Predictions of a model fitted to DFT for real and hypothetical materials:

crystal & space group & case & method & remark & result \\
\hline
(111) monoclinic F$_4$FeLi surface & No. 14 & from the bulk band edges & ML-r²SCAN+U & - & valence band maximum below the vacuum level 9.81 eV \\
AsPoBr & C2/m & - & ML-r²SCAN+rVV10 & - & hole effective mass 0.46 m_e \\
hexagonal H$_3$O$_6$Sr$_2$Ta & No. 189 & native O interstitial ($\mathrm{O_{i}}$) & ML-hybrid DFT (HSE06) & further charges may be stable & (+1/0) charge transition level above the VBM 1.03 eV \\
tetragonal F$_2$Na$_2$SeSr$_2$Te & No. 99 & - & ML-evGW0 & - & estimated bandgap energy 4.39 eV \\
SrCuO3 & P212121 & - & ML-hybrid DFT (HSE06) & - & ΔH$_f$ -1.42 eV atom⁻¹ \\
AlHf4N3 & P63/mmc & (10-10) surface & ML-DFT (r2SCAN) & - & r²SCAN ΔE$_{ads}$(N) -2.28 eV \\
tetragonal Co$_2$GeSnZr$_2$ & No. 115 & - & ML-r²SCAN, quasi-harmonic to first order & - & average linear CTE at 300 K (r2SCAN) 8.2 10⁻⁶/K \\
hexagonal Co$_3$GeNb$_2$ & No. 194 & - & ML-DFT (r2SCAN) & - & B$_0$ 201 GPa \\